Surrogate-model predictions

At the surrogate DFT-HSE06 level, the yttrium–fluorine complex (Y(Al)–F(O)) in rhombohedral AlLaO₃ shows a pairing energy for F(O)¹⁺ + Y(Al)¹⁺ -> (F(O)–Y(Al))²⁺ (positive = bound) of 0.13 eV.
At the ML-DFT-HSE06 level, Ga on B's site next to O on N's site in h-BN (P63/mmc) shows a pairing energy for Ga(B)⁰ + O(N)⁰ -> (Ga(B)–O(N))⁰ (positive = bound) of 2.52 eV.
According to ML-estimated DFT-HSE06, the copper–zirconium complex (Cuᵢ–Zr(Be)) in α-BeO (remark: shallow levels aren't counted) has a (3+/1+) CTL below the CBM of 4.67 eV.
According to ML-estimated DFT-HSE06, the vacancy–selenium complex (V(F)–Se(F)) in fluorite CaF₂ has a pairing energy for neutral defects (positive = bound) of 5.02 eV.
At the ML-estimated DFT-HSE06 level, the chlorine–carbon complex (Clᵢ–C(O)) in β-Ga₂O₃ (remark: shallow levels aren't counted) shows a (5+/3+) CTL below the CBM of 2.78 eV.
According to ML-estimated DFT-r2SCAN, niobium diffusing interstitially in Al₂O₃ (C2/m) (θ-phase, charge state +5) has a migration barrier of 2.15 eV.
According to surrogate DFT-r2SCAN, iodine diffusing interstitially in GaN (P6₃mc) (wurtzite, charge state +3) has a migration barrier of 1.41 eV.
According to surrogate DFT-HSE06, Cl on C's site next to Ti on Si's site in 4H-SiC (P63mc) has a pairing energy for neutral defects (positive = bound) of 1.44 eV.
According to surrogate DFT-HSE06, the fluorine–vacancy complex (Fᵢ–V(O)) in monoclinic ZrO₂ (P2₁/c) has a pairing energy for Fermi level at the host's own trapped hole's level (positive = bound) of 0.53 eV.
At the ML-DFT-r2SCAN level, palladium diffusing interstitially in GeO₂ (P4₂/mnm) (rutile, charge state 0) shows a migration barrier of 0.43 eV.
At the ML-predicted DFT-HSE06 level, the silicon–manganese complex (Siᵢ–Mnᵢ) in c-Si shows a pairing energy for Mnᵢ¹⁺ + Siᵢ⁰ -> (Mnᵢ–Siᵢ)¹⁺ (positive = bound) of 2.3 eV.
According to estimated DFT-HSE06, the oxygen–germanium complex (Oᵢ–Ge(Zr)) in ZrHfO₄ (Pc) (an ordered alloy) has a pairing energy for Fermi level at the host's own trapped hole's level (positive = bound) of 0.34 eV.
According to estimated DFT-HSE06, Be on In's site next to Sc on Ga's site in InGaZnO4 (P2/m) (an ordered alloy) (remark: shallow levels aren't counted) has a (1+/0) CTL above the VBM of 0.39 eV.
At the ML-predicted DFT-HSE06 level, the sodium–sodium complex (Naᵢ–Naᵢ) in α-quartz SiO₂ (remark: shallow levels aren't counted) shows a (2+/0) CTL above the VBM of 5.13 eV.
At the surrogate DFT-HSE06 level, the titanium–hafnium complex (Ti(Si)–Hf(Si)) in sinoite (Si₂N₂O) shows a pairing energy for Hf(Si)⁰ + Ti(Si)⁰ -> (Hf(Si)–Ti(Si))⁰ (positive = bound) of 0.22 eV.
According to ML-estimated DFT-HSE06, Ge on C's site next to interstitial Li in C (Fd-3m) (remark: shallow levels aren't counted) has a (0/1-) CTL above the VBM of 4.25 eV.
According to estimated DFT-HSE06, the sodium–iodine complex (Naᵢ–I(Ge)) in Ge-I has a pairing energy for p-type limit, EF = Ev (positive = bound) of -0.56 eV.
According to estimated DFT-HSE06, the tellurium–barium complex (Te(O)–Ba(Hf)) in baddeleyite-type HfO₂ (remark: shallow levels aren't counted) has a (2+/0) CTL above the VBM of 2.19 eV.
According to surrogate DFT-HSE06, Mg on Hf's site next to interstitial H in HfSiO4 (I41/amd) (remark: shallow levels aren't counted) has a (1-/3-) CTL above the VBM of 5.89 eV.
According to ML-estimated DFT-r2SCAN, diffusion of nitrogen-site zirconium via nitrogen vacancies in TaN (P6̄m2) (WC-type) has a migration barrier of 4.68 eV.
At the ML-predicted DFT-HSE06 level, the strontium–indium complex (Sr(Si)–In(Zr)) in ZrSiO₄ (I4₁/amd) (remark: shallow levels aren't counted) shows a (2-/3-) CTL below the CBM of 3.71 eV.
At the ML-predicted DFT-HSE06 level, the nitrogen–magnesium complex (N(O)–Mg(Sn)) in tetragonal rutile SnO₂ (remark: shallow levels aren't counted) shows a (0/2-) CTL above the VBM of 1.97 eV.
At the ML-estimated DFT-HSE06 level, K on Si's site next to Y on Si's site in beta-Si3N4 (P63/m) shows a pairing energy for K(Si)¹⁺ + Y(Si)¹⁺ -> (K(Si)–Y(Si))²⁺ (positive = bound) of 1.42 eV.
According to ML-predicted DFT-HSE06, C on O's site next to N on O's site in α-SnO (P4/nmm) (remark: shallow levels aren't counted) has a (4+/3+) CTL above the VBM of 0.03 eV.
According to surrogate DFT-HSE06, the fluorine–copper complex (Fᵢ–Cuᵢ) in zinc-blende SiGe (F4̄3m) (an ordered alloy) has a pairing energy for n-type limit, EF = Ec (positive = bound) of 0.42 eV.
At the surrogate DFT-r2SCAN level, nickel diffusing interstitially in InP (F4̄3m) (zinc-blende, charge state +1) shows a migration barrier of 0.53 eV.
According to ML-estimated DFT-HSE06, the germanium–gallium complex (Ge(Ti)–Ga(Ti)) in rutile (TiO₂) (remark: shallow levels aren't counted) has a (0/1-) CTL above the VBM of 0.34 eV.
At the ML-estimated DFT-HSE06 level, the nickel–selenium complex (Niᵢ–Se(O)) in ceria (CeO₂) (remark: shallow levels aren't counted) shows a (4+/2+) CTL above the VBM of 1.14 eV.
At the ML-estimated DFT-r2SCAN level, fluorine diffusing interstitially in ZnS (F4̄3m) (zinc-blende, charge state -1) shows a migration barrier of 1.17 eV.
According to ML-DFT-HSE06, Nb on W's site next to Ti on W's site in 2H-WSe2 (P63/mmc) has a pairing energy for neutral defects (positive = bound) of 0.06 eV.
According to surrogate DFT-HSE06, the lithium–nitrogen complex (Liᵢ–N(O)) in bixbyite In₂O₃ has a pairing energy for n-type limit, EF = Ec (positive = bound) of 0.51 eV.
According to ML-estimated DFT-HSE06, the yttrium–scandium complex (Y(Mo)–Sc(Mo)) in molybdenite (MoS₂) (P6₃/mmc) (remark: shallow levels aren't counted) has a (2-/3-) CTL above the VBM of 1.07 eV.